Surrogate-model predictions

According to ML-estimated HSE06, the Si_As substitutional defect as a nearest neighbour of the Zr_Ga substitutional defect in zinc-blende GaAs has an association energy for Si_As(-1) + Zr_Ga(+1) → Si_As–Zr_Ga(0) of 0.4 eV.

At the ML-HSE06 level, one Sr atom in place of a host Al atom next to As at a site normally held by N in wurtzite AlN in P63mc shows a defect-pair binding energy for As_N(+1) + Sr_Al(0) → As_N–Sr_Al(+1) of 1.5 eV.

At the ML-estimated HSE06 level, substitutional Na on the Hf sublattice next to interstitial Fe in monoclinic HfO2 in P21/c shows a binding energy (attraction positive) for Na_Hf(-3) + Fe_i(0) → Na_Hf–Fe_i(-3) of 0.58 eV.

According to ML-estimated HSE06, a vacancy of Sn next to interstitial Cr in rutile SnO2 in P42/mnm has a binding energy (positive if they attract) (v_Sn(-3) + Cr_i(+1) → v_Sn–Cr_i(-2)) of 5.63 eV.

At the ML-HSE06 level, Na at an interstitial site in the first coordination shell of interstitial O in monoclinic ZrO2 shows a binding energy (positive if they attract) (Na_i(+1) + O_i(+1) → Na_i–O_i(+2)) of -0.01 eV.

At the surrogate HSE06 level, a complex of an Al atom occupying a Si site and interstitial Li in α-quartz SiO2 shows a binding energy of the +1 complex of 0.27 eV.

According to surrogate HSE06, Sc on Ge's site next to interstitial N in SiGe, ordered as zinc blende (the real alloy is random) has a complex binding energy, Sc_Ge(-1) + N_i(0) → Sc_Ge–N_i(-1) of 0.52 eV.

At the ML-HSE06 level, the nearest-neighbour configuration of the Mg-on-B substitution and Zn occupying one B site in c-BN shows a binding energy (attraction positive) for Mg_B(0) + Zn_B(0) → Mg_B–Zn_B(0) of 0.7 eV.